Surrogate-model predictions (not calculations):

Task: estimate the ML-r²SCAN+rVV10 result for ferroelectric orthorhombic HfO2(110)/monoclinic CuNbO3(110) (remark: this method failed a lab check).
Answer: work of separation W_sep 1.89 J/m^2

Q: What does ML-r²SCAN+rVV10 give for R-3m PtCoO2(01-12) on Pm-3n V3Ge(100) (remark: this method failed a lab check)?
A: The work of separation W_sep is 3.62 J/m^2.

Task: estimate the ML-r²SCAN+rVV10 result for R-3 CaPtF6(01-12) on P-3m1 CaZn2P2(10-11) (remark: this method failed a lab check).
Answer: work of separation W_sep 0.61 J/m^2

Task: estimate the ML-r²SCAN+rVV10 result for cubic Laves phase PrMg2(110)/monoclinic Lu2SiO5(11-1) (remark: this method failed a lab check).
Answer: work of separation W_sep 1.46 J/m^2